compound & method & remark & separation work [J/m2] \\
\hline
stack of two AuSe monolayers & ML-r2SCAN+rVV10 & this method failed a lab check & 0.400 \\
stack of two CoO$_{3}$NH$_{4}$I monolayers & ML-r2SCAN+rVV10 & this method failed a lab check & 0.441 \\
stack of two Co$_{3}$S$_{4}$ monolayers & ML-r2SCAN+rVV10 & this method failed a lab check & 0.478 \\
stack of two InSe$_{2}$ monolayers & ML-r2SCAN+rVV10 & this method failed a lab check & 0.302 \\
bilayer SnAs2S6 & ML-r2SCAN+rVV10 & this method failed a lab check & 0.250 \\
bilayer NiTeI2 & ML-r2SCAN+rVV10 & this method failed a lab check & 0.269 \\
stack of two MnCoTe$_{4}$ monolayers & ML-r2SCAN+rVV10 & this method failed a lab check & 0.512 \\
stack of two Nb$_{2}$AgTe$_{4}$ monolayers & ML-r2SCAN+rVV10 & this method failed a lab check & 0.449 \\
bilayer CrSBr & ML-r2SCAN+rVV10 & this method failed a lab check & 0.239 \\
stack of two NiS monolayers & ML-r2SCAN+rVV10 & this method failed a lab check & 0.454 \\
stack of two YPSe$_{4}$ monolayers & ML-r2SCAN+rVV10 & this method failed a lab check & 0.238 \\
bilayer VOF3 & ML-r2SCAN+rVV10 & this method failed a lab check & 0.230 \\
stack of two SrCl$_{2}$ monolayers & ML-r2SCAN+rVV10 & this method failed a lab check & 0.266 \\
stack of two Bi$_{3}$Te$_{4}$ monolayers & ML-r2SCAN+rVV10 & this method failed a lab check & 0.332 \\
stack of two WSSe monolayers & ML-r2SCAN+rVV10 & this method failed a lab check & 0.353 \\
stack of two Ta$_{3}$RhSe$_{8}$ monolayers & ML-r2SCAN+rVV10 & this method failed a lab check & 0.342 \\
bilayer AgBiAs2S6 & ML-r2SCAN+rVV10 & this method failed a lab check & 0.310 \\
bilayer PbF4 & ML-r2SCAN+rVV10 & this method failed a lab check & 0.437 \\
stack of two TaNi$_{2}$Se$_{3}$ monolayers & ML-r2SCAN+rVV10 & this method failed a lab check & 0.343 \\
stack of two Ag$_{2}$WS$_{4}$ monolayers & ML-r2SCAN+rVV10 & this method failed a lab check & 0.232 \\
stack of two Co(OH)$_{2}$ monolayers & ML-r2SCAN+rVV10 & this method failed a lab check & 0.621 \\
bilayer WCo2Se4 & ML-r2SCAN+rVV10 & this method failed a lab check & 0.342 \\
bilayer Li2WS4 & ML-r2SCAN+rVV10 & this method failed a lab check & 0.179 \\
stack of two ThNbS$_{4}$ monolayers & ML-r2SCAN+rVV10 & this method failed a lab check & 0.293 \\
bilayer HfTe & ML-r2SCAN+rVV10 & this method failed a lab check & 0.505 \\
stack of two BiOI monolayers & ML-r2SCAN+rVV10 & this method failed a lab check & 0.270 \\
stack of two Mg$_{2}$Tl$_{2}$Se$_{5}$ monolayers & ML-r2SCAN+rVV10 & this method failed a lab check & 0.284 \\
bilayer VTe2Br2 & ML-r2SCAN+rVV10 & this method failed a lab check & 0.240 \\
stack of two PdOS monolayers & ML-r2SCAN+rVV10 & this method failed a lab check & 0.397 \\
stack of two GaTaTe monolayers & ML-r2SCAN+rVV10 & this method failed a lab check & 0.383 \\
stack of two MoAg$_{2}$S$_{4}$ monolayers & ML-r2SCAN+rVV10 & this method failed a lab check & 0.247 \\